Properties predicted by machine learning

SnBeAs<sub>2</sub> in I-42d, Be-site Zn (Zn<sub>Be</sub>), at the defect's most favorable μ limit / ML-r²SCAN with HSE06 band edges (remark: further charges may be stable) / formation energy (E<sub>F</sub> = E<sub>g</sub>/2): 0.07 eV
BiAu<sub>2</sub>Ca<sub>5</sub> in I4/mcm, (105) surface plane / ML-DFT-r2SCAN / surface energy γ: 0.63 J m⁻²